Estimates for ideal, clean interfaces

## orthorhombic Ti6Ge5 (010) deposited on tetragonal Mn3Ga (001)
ML-estimated r2SCAN+rVV10 results
work of separation: 3.39 J m-2

## tetragonal KAgO (101) deposited on trigonal GeO2 (10-10)
ML-estimated r2SCAN+rVV10 results
work of separation: 1.12 J m-2

## fcc Ni (111) deposited on rhombohedral CaUO4 (01-12)
ML-estimated r2SCAN+rVV10 results
remark: this method failed a lab check: work of separation
work of separation: 1.71 J m-2

## trigonal Ti3O (0001) deposited on cubic PtSn2 (110)
ML-estimated r2SCAN+rVV10 results
work of separation: 3.18 J m-2

## I4/mcm Co2B(211) on P4/mbm RbAlF4(001)
ML-estimated r2SCAN+rVV10 results
remark: this method failed a lab check: work of separation
work of separation: 0.22 J m-2

## fcc Al (110) deposited on hexagonal Hf5Si3 (10-10)
ML-estimated r2SCAN+rVV10 results
work of separation: 3.46 J m-2

## hexagonal Hf3Al3C5 (0001) deposited on hexagonal WC (11-20)
ML-estimated r2SCAN+rVV10 results
work of separation: 3.84 J m-2

## rock-salt HgPo (100) deposited on post-perovskite CaPtO3 (011)
ML-estimated r2SCAN+rVV10 results
remark: this method failed a lab check: work of separation
work of separation: 1.45 J m-2

## orthorhombic YGe (001) deposited on fcc Au (110)
ML-estimated r2SCAN+rVV10 results
work of separation: 2.83 J m-2

## Td-WTe2 (001) deposited on tetragonal BaAu2O4 (112)
ML-estimated r2SCAN+rVV10 results
remark: this method failed a lab check: work of separation
work of separation: 1.03 J m-2

## Fm-3m HfN(100) on R-3m LaCuO2(01-12)
ML-estimated r2SCAN+rVV10 results
remark: this method failed a lab check: work of separation
work of separation: 1.49 J m-2

## orthorhombic Zr3AlN (010) deposited on hexagonal InGaO3 (0001)
ML-estimated r2SCAN+rVV10 results
remark: this method failed a lab check: work of separation
work of separation: 3.92 J m-2

## rock-salt TbAs (100) deposited on tetragonal Cs2HgO2 (110)
ML-estimated r2SCAN+rVV10 results
remark: this method failed a lab check: work of separation
work of separation: 0.72 J m-2

## WC-terminated W2C (110) with a Na (110) overlayer
ML-estimated r2SCAN+rVV10 results
remark: this method has passed no lab check, and failed one on pairs that react
work of separation: 1.52 J m-2

## trigonal Ag2F (01-11) deposited on cubic LuRh2 (110)
ML-estimated r2SCAN+rVV10 results
work of separation: 2.89 J m-2

## Pna21 MgGeN2(010) on Pnma Sr2Sn(100)
ML-estimated r2SCAN+rVV10 results
work of separation: 1.1 J m-2

## fluorite ThO2 (111) deposited on hexagonal WS2 (0001)
ML-estimated r2SCAN+rVV10 results
work of separation: 0.52 J m-2

## BaO-terminated BaZrO3 (001) with a CoAl (110) overlayer
ML-estimated r2SCAN+rVV10 results
remark: this method failed a lab check: a work of adhesion's change between two substrates
work of separation: 0.83 J m-2

## P63/mmc Zn(0001) on Fd-3m Pd13Te3(111)
ML-estimated r2SCAN+rVV10 results
work of separation: 2.93 J m-2

## cubic ZrMo2 (111) deposited on hexagonal TaSi2 (10-11)
ML-estimated r2SCAN+rVV10 results
work of separation: 4.84 J m-2

## hexagonal HfB2 (0001) deposited on orthorhombic Zn2SnO4 (101) [spinel (111)]
ML-estimated r2SCAN+rVV10 results
remark: this method failed a lab check: work of separation
work of separation: 3.22 J m-2

## BeO (10−10) with a Bi (0001) overlayer
ML-estimated r2SCAN+rVV10 results
remark: this method failed a lab check: a work of adhesion's change between two substrates
work of separation: 0.28 J m-2

## cubic YIr2 (110) deposited on cubic InAs (110)
ML-estimated r2SCAN+rVV10 results
remark: this method failed a lab check: work of separation
work of separation: 2.4 J m-2

## ZnO (11−20) with a Nb (110) overlayer
ML-estimated r2SCAN+rVV10 results
remark: this method failed a lab check: a work of adhesion's change between two substrates
work of separation: 2.54 J m-2